Estimates from a network trained on simulations for real and hypothetical materials

According to ML-HSE06+SOC, the GaAsP (P content 18.75%)/SiGe (Ge content 9.375%) heterojunction, pseudomorphic on Si(001) (remark: this method failed a lab check) has a band offset VBM(GaAs0.8125P0.1875) − VBM(Si0.90625Ge0.09375) of 0.33 eV.

At the ML-HSE06+SOC level, CdTe/MgSe0.625Te0.375 on CdTe(001) (remark: this method failed a lab check) shows a band offset VBM(CdTe) − VBM(MgSe0.625Te0.375) of 0.72 eV.

According to ML-HSE06+SOC, ZnS0.4375Te0.5625/Zn0.75Cd0.25Se on GaAs(001) (remark: this method failed a lab check) has a band offset VBM(ZnS0.4375Te0.5625) − VBM(Zn0.75Cd0.25Se) of 0.60 eV.

At the ML-HSE06+SOC level, the MgSe/InP heterojunction, pseudomorphic on GaAs(001) (remark: this method failed a lab check) shows a band offset VBM(MgSe) − VBM(InP) of -1.41 eV.